Estimates from a network trained on simulations (not calculations):

[ML-r2SCAN] La2YGaO6 (space group P2_1/c, monoclinic), (10-1)-oriented surface, from the bulk band edges: IP = 5.9 eV